K₄AgAu (I422) by ML-r2SCAN -> bulk modulus 11.4 GPa
amorphous Si₂₄Ge₉Sb₉S₅₈ by an ML model of a learned potential -> density 2.28 g/cm³
Er₄Sb₃Te (Pmmm) by ML-r2SCAN -> resistivity at 300 K 20.6 μΩ cm
Ca2MgSe3 (Immm) by ML-HSE06 -> electronic permittivity 5.31